Approximate values from a learned model for known or invented materials

ML-r²SCAN run on Sc2GaAs3Se3O9 (P-1) finished: highest polar longitudinal frequency = 873 cm-1
ML-r²SCAN run on K₄Al₃Si₃O₁₂I (P4̄3n, #218) finished: highest polar longitudinal frequency = 1086 cm-1
ML-r2SCAN+U and HSE06 run on Ca2MnBr6 (P42/mnm) finished: highest polar longitudinal frequency = 255 cm-1
ML-r2SCAN+U and HSE06 run on ZnCrF5 (C2/c) finished: highest polar longitudinal frequency = 711 cm-1
ML-r2SCAN and r2SCAN+rVV10 run on NaPb₄O₄I (P4/n, #85) finished: highest polar longitudinal frequency = 543 cm-1
ML-r²SCAN run on CsBO₂ (R3̄c, #167) finished: highest polar longitudinal frequency = 1481 cm-1
ML-r2SCAN+rVV10 and r2SCAN run on CaY₂Se₂S₂ (P2/m, #10) finished: highest polar longitudinal frequency = 330 cm-1
ML-r2SCAN+U and HSE06 run on BaMgCrNbO₆ (Pc, #7) finished: highest polar longitudinal frequency = 812 cm-1